Estimates for ideal, clean interfaces

- platinum silicide (011) on a RbAgO(110) substrate: ML-estimated r²SCAN+rVV10 (remark: this method failed a lab check: work of separation) work of separation (WoS) 0.66 J/m^2
- CuZn(110) on SrO(110) (rock salt structure): ML-estimated r²SCAN+rVV10 (remark: this method failed a lab check: a work of adhesion's change between two substrates) interfacial cleavage energy 1.32 J/m^2
- P63/mcm Hf5Si3(0001) on Fm-3m Co2FeAl(111): ML-estimated r²SCAN+rVV10 work of separation (WoS) 4.39 J/m^2
- V6Si5(110) on a terbium(10-10) substrate: ML-estimated r²SCAN+rVV10 work of separation (WoS) 3.52 J/m^2
- ScPt(110) on a hafnium digermanide (010) substrate: ML-estimated r²SCAN+rVV10 work of separation (WoS) 2.63 J/m^2
- strontium titanate (110) on a hafnium triselenide (101) substrate: ML-estimated r²SCAN+rVV10 work of separation (WoS) 0.4 J/m^2
- titanium disilicide (001) [Cmcm] on a dititanium oxide (01-11) substrate: ML-estimated r²SCAN+rVV10 work of separation (WoS) 3.25 J/m^2
- C2/c Y2GeO5(20-1) on C2/c Nb2O5(001): ML-estimated r²SCAN+rVV10 work of separation (WoS) 1.56 J/m^2
- aluminum(100) on a magnesium indium sulfide (100) substrate: ML-estimated r²SCAN+rVV10 (remark: this method failed a lab check: work of separation) work of separation (WoS) 1.05 J/m^2
- rock-salt niobium nitride (100) on a Ti2AlN(10-10) substrate: ML-estimated r²SCAN+rVV10 work of separation (WoS) 1.55 J/m^2
- Zr5Te6(10-11) on a cesium fluoride (100) substrate: ML-estimated r²SCAN+rVV10 (remark: this method failed a lab check: work of separation) work of separation (WoS) 0.38 J/m^2
- TlErS2(0001) on a barium trisulfide (001) substrate: ML-estimated r²SCAN+rVV10 work of separation (WoS) 0.22 J/m^2